Predictions of a model fitted to DFT for real and hypothetical materials:

formula & space group & functional & static εr \\
\hline
orthorhombic Cu2ZnSiTe2S2 & Fmm2, orthorhombic & ML-r2SCAN & 11.7 \\